{"compound": "KSbTeSe(010)", "space_group": "Pbcm", "system": "from the bulk band edges", "method": "ML-DFT-HSE06", "IP [eV]": 4.36}
{"compound": "KLi2BaCoTi3Ge4O18", "space_group": "P1", "method": "ML-r2SCAN+U, with HSE06's ε∞", "static dielectric constant ε_0": 13.4}
{"compound": "Na2S(100)", "space_group": "Pnma", "method": "ML-r2SCAN+rVV10", "IP [eV]": 3.49}
{"compound": "PtHf/a-ZrO2 interface", "method": "ML-DFT-r2SCAN", "remark": "a learned potential made the glass; this method failed a lab check", "metal gate effective work function [eV]": 3.78}
{"compound": "Co2MnSi(110) [Fm-3m]/CdSnAs2(100) [I-42d]", "method": "ML-r2SCAN+rVV10", "remark": "this method failed a lab check", "W_sep [J/m^2]": 1.96}
{"compound": "F-43m CdTe(110) on Fd-3m Si(111)", "method": "ML-r2SCAN+rVV10", "remark": "this method failed a lab check", "W_sep [J/m^2]": 1.43}
{"compound": "YNiSn(011)", "space_group": "Cmcm", "method": "ML-DFT-r2SCAN", "work function [eV]": 3.38}
{"compound": "P", "space_group": "R-3m", "system": "dilute Cr dopant", "method": "ML-r2SCAN+rVV10", "heat of solution with respect to the pure elemental solute [eV]": 0.00}
{"compound": "KTaO3/LaGa0.25Sc0.75O3 interface (substrate: K0.5Ag0.5TaO3(001))", "method": "an ML model of a dielectric-dependent hybrid with spin–orbit coupling", "remark": "this method failed a lab check", "valence band discontinuity ΔE_v (positive if higher in KTaO3) [eV]": -0.15}
{"compound": "MgTiO3", "space_group": "R3c", "method": "ML-DFT-r2SCAN", "r2SCAN-calculated ε_inf": 4.71}
{"compound": "ThGeI6", "space_group": "P-31c", "system": "at 300 K", "method": "ML-r2SCAN+rVV10", "monoisotopic lattice thermal conductivity [W/m·K]": 0.42}
{"compound": "PaRuGe", "space_group": "Pnma", "method": "ML-DFT-r2SCAN", "modulus of rigidity (G) [GPa]": 47.7}
{"compound": "Ge/GaAs0.0625P0.9375 interface (substrate: Si(001))", "method": "ML-HSE06 with spin–orbit coupling", "remark": "this method failed a lab check", "conduction band discontinuity ΔE_c (positive if higher in GaAs0.0625P0.9375) [eV]": 0.06}
{"compound": "Ba7CaMn2Fe6O24", "space_group": "Amm2", "method": "ML-r2SCAN+U", "formation enthalpy [eV per atom]": -2.33}
{"compound": "Y6Co5(001)", "space_group": "Immm", "method": "ML-RPBE", "E_ads(H) from RPBE [eV]": -0.78}
{"compound": "Pt2SnS", "space_group": "R3m", "method": "ML-DFT-r2SCAN", "formation enthalpy [eV per atom]": -0.36}
{"compound": "bilayer HfF4", "method": "ML-r2SCAN+rVV10", "remark": "this method failed a lab check", "work of separation W_sep [J/m^2]": 0.476}
{"compound": "BiCuS2", "space_group": "P21/c", "system": "Cu on Bi's site, in the growth that favours it most", "method": "ML-r2SCAN with HSE06 band edges", "remark": "further charges may be stable", "defect formation energy at mid-gap [eV]": 0.68}
{"compound": "AgCu3S2", "space_group": "Ibam", "method": "ML-DFT-r2SCAN", "m_e* [m_0]": 0.38}
{"compound": "Fm-3m NaF(100) on C2/c CaAl4O7(100)", "method": "ML-r2SCAN+rVV10", "remark": "this method failed a lab check", "W_sep [J/m^2]": 0.67}
{"compound": "MgZrN2(01-12)", "space_group": "R-3m", "system": "from the bulk band edges", "method": "ML-DFT-r2SCAN", "IP [eV]": 4.54}
{"compound": "AgTcO4", "space_group": "I41/a", "method": "ML-HSE06 with spin-orbit coupling where it matters, over all directions", "m_e* [m_0]": 1.29}
{"compound": "amorphous SiO2/HfO2 interface modified by an oxide layer of 50 at.% B and 50 at.% W on a cation basis", "method": "ML-DFT-r2SCAN", "remark": "a learned potential made the glass; this method failed a lab check; the HfO2 is largely crystalline", "ΔV_T [V]": -0.211}
{"compound": "Rb2ThO2(O2)", "space_group": "C2/c", "system": "(10-1) surface plane", "method": "ML-DFT-r2SCAN", "IP [eV]": 3.47}